Estimates from a network trained on simulations for real and hypothetical materials (not simulated directly).

[ML-r²SCAN+rVV10] Sn₈Te₃ in R3̄m, No. 166: bulk modulus = 41 GPa